Estimates from a network trained on simulations for known or invented materials (not first-principles results):

compound & space group & functional & lowest plasma frequency [eV] \\
\hline
Pt2PdAl & P4/mmm & ML-r2SCAN meta-GGA & 4.7 \\